Calculated results with some random noise added

According to approximate DFT-HSE06, the Ge–vacancy complex (Ge$_{\mathrm{Zr}}$–V$_{\mathrm{O}}$) in monoclinic ZrO$_{2}$ has a binding energy (positive if bound) for (Ge$_{\mathrm{Zr}}$-V$_{\mathrm{O}}$)$^{1-}$ from Ge$_{\mathrm{Zr}}^{2-}$ + V$_{\mathrm{O}}^{1+}$ of 1.06 eV.
According to approximate DFT-HSE06, C on Si's site next to Ge on Si's site in 4H-SiC in P63mc has a binding energy (positive if bound) for neutral pair from neutral constituents of 0.05 eV.
At the approximate DFT-HSE06 level, the As–Be complex (As$_{\mathrm{Ga}}$–Be$_{\mathrm{Ga}}$) in zinc-blende GaAs shows a binding energy (positive if bound) for neutral pair from neutral constituents of 1.36 eV.
At the approximate DFT-HSE06 level, the La–Y complex (La$_{\mathrm{Hf}}$–Y$_{\mathrm{Hf}}$) in ferroelectric orthorhombic HfO$_{2}$ shows a binding energy (positive if bound) for (La$_{\mathrm{Hf}}$-Y$_{\mathrm{Hf}}$)$^{2-}$ from La$_{\mathrm{Hf}}^{1-}$ + Y$_{\mathrm{Hf}}^{1-}$ of -0.47 eV.